# Values estimated by a neural network (not first-principles results)

a-O0.53Si0.31N0.16 (2.801 g/cm3) by ML-r2SCAN+rVV10 (remark: a learned potential made the glass) -> Young's modulus (Y) 167 GPa
a-Te0.83Ti0.17Ox by ML-r2SCAN+rVV10 (remark: a learned potential made the glass) -> Young's modulus (Y) 50.2 GPa
amorphous Si55La34B11 oxynitride with 60% N by ML-r2SCAN+rVV10 (remark: a learned potential made the glass) -> Young's modulus (Y) 108 GPa
a-In0.54B0.26Sn0.2O1.6 by ML-r2SCAN+rVV10 (remark: a learned potential made the glass) -> Young's modulus (Y) 102 GPa